Ba3H3Pb3NCl12 (Ima2)
functional: ML-r²SCAN+rVV10
hole effective mass: 1.87 mₑ

barium manganese tantalate (Ba3MnTa2O9) (P-3m1, trigonal)
functional: ML-r²SCAN+U
hole effective mass: 3.14 mₑ

CsHgRhCl6 (P312, trigonal)
functional: ML-r²SCAN+rVV10
hole effective mass: 10.9 mₑ

Sr3FeRhO6 (R-3c, rhombohedral)
functional: ML-r²SCAN+U
hole effective mass: 4.8 mₑ

Tl2VBr6 (C2/m, monoclinic)
functional: ML-r²SCAN+U+rVV10
hole effective mass: 1.42 mₑ

Ba2YInSe5 (Cmc21, orthorhombic)
functional: ML-r2SCAN
hole effective mass: 1.10 mₑ

Al3Ge4Bi4BO20 (R3, rhombohedral)
functional: ML-r2SCAN
hole effective mass: 3.3 mₑ

ZrIBrCl6 (Pnma, orthorhombic)
functional: ML-r²SCAN+rVV10
hole effective mass: 6.7 mₑ